Formula & Functional & Remark & Result \\
\hline
non-crystalline As–Sb–Se–S (4 at.% As, 7 at.% Sb, 10 at.% Se and 79 at.% S) & ML-r²SCAN+D3 & a learned potential made the glass & estimated E_g (without band tails) 1.97 eV \\
perovskite cerium scandate & ML-HSE & - & high-frequency dielectric constant 4.38 \\